Estimates, from a fitted model

# ML-estimated formation enthalpy [eV per atom]; ML-estimated shear modulus [gigapascals]; ML-estimated melting temperature T_m [K]; ML-estimated bulk modulus [GPa]; ML-estimated volume per atom [Å³]
rhodium monoboride (Pnma, No. 62): -0.42, 113, 2000, 268, 9.86
Mn<sub>4</sub>CaNa<sub>2</sub>O<sub>10</sub>: -2.2, 78, 1610, 146, 10.44
Mn<sub>13</sub>O<sub>20</sub>: -2.0, 64, 1716, 170, 10.33
MgHf: -0.01, 36.9, 1434, 66, 22.3
Cu<sub>2</sub>Pt: -0.12, 63, 1437, 188, 12.94
GaCl<sub>4</sub>: -1.2, 4.39, 295, 8.6, 29.6
PtZn<sub>4</sub>Y: -0.57, 54, 1400, 109, 16.88
corundum-type cobalt sesquioxide: -1.3, 125, 1788, 244, 8.81
Ce<sub>1.6</sub>La<sub>0.4</sub>NiN<sub>3</sub>: -1.4, 79, 1929, 155, 13.59
PbBr4: -0.56, 4.90, 394, 11.3, 36.1
LaTa7O12: -2.8, 96, 2386, 203, 12.41
Rb0.05K0.95BF4: -3.3, 9.0, 516, 18.0, 13.79
RuGa<sub>12</sub>: -0.15, 38.7, 665, 75, 17.41
Ca<sub>3</sub>Si: -0.41, 18.1, 1264, 32.0, 31.8
Pb<sub>3</sub>Ba<sub>5</sub>: -0.65, 12.6, 1253, 23.0, 43.5
CaNdMn<sub>2</sub>O<sub>6</sub>: -2.8, 84, 1986, 162, 11.05